Estimated by a model fitted to DFT

ε-Ni₃N(112̄1)/hexagonal ScB₂(101̄1) interface
functional: estimated r2SCAN+rVV10
work of separation: 3.74 J/m²

P4/mmm MnIr(110) on Fm-3m Rh(110)
functional: estimated r2SCAN+rVV10
work of separation: 4.94 J/m²

D0a Cu₃Al(001)/TiAl3-type NbGa₃(001) interface
functional: estimated r2SCAN+rVV10
work of separation: 2.84 J/m²

tetragonal Sn(100)/monoclinic TaON(111̄) interface
functional: estimated r2SCAN+rVV10
remark: this method failed a lab check: work of separation
work of separation: 0.66 J/m²

tetragonal Nb₄O₅(101)/trigonal Sc₂C(101̄0) interface
functional: estimated r2SCAN+rVV10
work of separation: 2.56 J/m²

trigonal Ta₂C(011̄1)/tetragonal V₈N(110) interface
functional: estimated r2SCAN+rVV10
work of separation: 4.61 J/m²

Fd-3m TiW(100) [bcc (100)] on P63mc GaN(10-10)
functional: estimated r2SCAN+rVV10
remark: this method failed a lab check: work of separation
work of separation: 2.89 J/m²

Fm-3m K2S(111) on F-43m AgI(111)B
functional: estimated r2SCAN+rVV10
work of separation: 0.52 J/m²